{"compound": "tetragonal KLiNdTaO₅", "space_group": "P4/nmm", "system": "300 K", "method": "ML-r2SCAN meta-GGA", "isotopically pure lattice thermal conductivity [W/(m K)]": 3.18}
{"compound": "orthorhombic Mg₆GeP₂Se", "space_group": "Pmn2₁", "system": "temperature: 300", "method": "ML-r2SCAN meta-GGA", "mean lattice thermal conductivity with one isotope of each element at 300 K by the Boltzmann equation in r2SCAN [W/(m K)]": 1.91}